Estimated by a model fitted to DFT

With estimated r2SCAN+rVV10, we obtain for a trigonal SiTe$_{2}$(0001)/cubic SrHg(111) stack an interfacial work of separation of 1.2 J/m^2.

With estimated r2SCAN+rVV10, we obtain for a hexagonal Ru$_{7}$B$_{3}$(11-20)/half-Heusler ThNiSn(110) stack (remark: this method failed a lab check: work of separation) an interfacial work of separation of 3.9 J/m^2.

Calculations on F-43m InSb(110) on F-43m ScPdSb(110) with estimated r2SCAN+rVV10 yield an interfacial work of separation of 1.8 J/m^2.

Calculations on a rhombohedral NaLuS$_{2}$(0001)/wurtz-stannite Cu$_{2}$CdSiSe$_{4}$(010) stack with estimated r2SCAN+rVV10 yield an interfacial work of separation of 0.4 J/m^2.

With estimated r2SCAN+rVV10, we obtain for Fm-3m NbC(100) on I41md TaAs(101) an interfacial work of separation of 1.8 J/m^2.

With estimated r2SCAN+rVV10, we obtain for an orthorhombic Pt$_{2}$Ge$_{3}$(100)/rhombohedral CrI$_{3}$(0001) stack (remark: this method failed a lab check: work of separation) an interfacial work of separation of 0.7 J/m^2.

Calculations on a body-centered tetragonal In(101)/tetragonal ZrS(001) stack with estimated r2SCAN+rVV10 yield an interfacial work of separation of 0.7 J/m^2.

Calculations on P6/mmm FeSn(10-10) on F-43m BP(110) with estimated r2SCAN+rVV10 (remark: this method failed a lab check: work of separation) yield an interfacial work of separation of 2 J/m^2.

Calculations on an orthorhombic ZrSi(001)/tetragonal TiAl(101) stack with estimated r2SCAN+rVV10 yield an interfacial work of separation of 3.3 J/m^2.

With estimated r2SCAN+rVV10, we obtain for Cmcm Hf3AlN(001) on Pmmn Cu3Al(100) an interfacial work of separation of 3.1 J/m^2.

With estimated r2SCAN+rVV10, we obtain for a cubic LaSn$_{3}$(100)/cubic HfW$_{2}$(100) stack an interfacial work of separation of 3.5 J/m^2.

With estimated r2SCAN+rVV10, we obtain for a γ′-Cu$_{3}$Al(001)/cubic LaMg(111) stack an interfacial work of separation of 2.5 J/m^2.